All values below are estimates from a machine-learned model of what the named method would give, not calculations or measurements. Some random noise has been added.

The value we adopt for the ML-HSE06 stepwise interstitial binding energy of the Co_i defect held at a vacancy decorated with two Zn on adjacent substitutional sites in diamond-cubic Ge (Fd-3m) (remark: all defects neutral) is 1.8 eV.
The association energy (neutral defects, isolated defects minus complex) that ML-HSE06 assigns to the hydrogen–bromine complex (H_i–Br_Si) in zinc blende SiGe (long-range-ordered alloy) is about 2.2 eV.
The ML-HSE06 result for the overall binding energy of a cluster of one In and two N substituted next to a vacancy in Si-I (remark: all defects neutral) is 6.9 eV.
The E<sub>b</sub> (energy cost of separating the pair) for neutral defects that ML-HSE06 assigns to a complex of a Hf substitutional on Si and a vanadium interstitial in zinc blende Si<sub>0.5</sub>Ge<sub>0.5</sub> (alloy with ordered site occupancy) is 0.83 eV.
What does ML-HSE06 give for the interstitial-to-cluster binding energy of an interstitial C atom bound to the vacancy-dopant cluster Sn2V in Si-I (remark: all defects neutral)? about 5.0 eV.
Q: What is the ML-HSE06 overall cluster binding energy (all species neutral, positive when more stable than the fully separated parts) for the dopant-decorated vacancy SnSb2V in diamond-cubic germanium? A: 3.69 eV.
System: substitutional Be on the Ge site neighboring substitutional Ta on the Ge site in zinc-blende Si0.5Ge0.5 (F-43m, No. 216, ordered alloy); functional: ML-HSE06; pair binding energy (neutral pair from neutral constituents, energy released on pairing): about 0.8 eV.
The ML-HSE06 value of the pairing energy (> 0 is attractive) for neutral pair from neutral constituents for the (v<sub>Si</sub> + Hf<sub>i</sub>) complex in Si-I is 3.35 eV.
In ML-HSE06, the association energy for neutral defects (positive if bound) associated with a defect pair of a Be substitutional and a Ti substitutional in diamond cubic silicon is 1.2 eV.
Modelling a defect pair of a substitutional Se atom and a vanadium interstitial defect in diamond-cubic germanium (Fd-3m, #227) with ML-HSE06, one finds that the complex binding energy for neutral pair from neutral constituents (positive if bound) is 1.5 eV.
The pair binding energy (> 0 is attractive) for neutral pair from neutral constituents for a vacancy of Si next to Cr on Si's site in diamond cubic Si (Fd-3m), according to ML-HSE06, is 1.9 eV.
Method: ML-HSE06; property: E_bind (energy cost of separating the pair) for neutral defects; structure: Sn on Si's site next to interstitial Hf in diamond cubic Si (Fd-3m); value: 0.55 eV.
ML-HSE06 total cluster binding energy for the Te3NV cluster in diamond cubic Si (Fd-3m) (remark: all defects neutral): 11.0 eV.
System: an extra Ti atom between lattice sites bound to the C3V cluster in diamond cubic Si; functional: ML-HSE06; interstitial trapping energy (energy before capture minus energy after, neutral charge states throughout): about 4.48 eV.
Property: binding energy (positive if they attract) (between neutral defects); system: a Mo–Mo defect pair (Moᵢ–Moᵢ) in silicon; ML-HSE06 value: 1.22 eV.
ML-HSE06 | a vacant site bordered by four C in substitutional positions in diamond cubic elemental silicon after capturing interstitial S | interstitial trapping energy (energy before capture minus energy after, neutral charge states throughout) | about 2.5 eV
